A fitted model's guesses for real and hypothetical materials (not first-principles results):

## amorphous SiO2/HfO2 with an oxide layer of W, at 3.6×10¹⁴ cations/cm²
ML-DFT (r2SCAN) results
remark: a learned potential made the glass; this method failed a lab check; the HfO2 is largely crystalline
threshold voltage shift: -0.222 V

## amorphous SiO₂/HfO₂ interface modified by an oxide layer of 50 at.% Sr and 50 at.% Pr on a cation basis
ML-DFT (r2SCAN) results
remark: a learned potential made the glass; this method failed a lab check; the HfO2 is largely crystalline
threshold voltage shift: -0.937 V